Surrogate-model predictions

formula, system, functional, binding energy (positive if they attract) (between neutral defects) [eV]
silicon-I, Sb_Si-Se_Si pair, ML-predicted HSE06, 0.78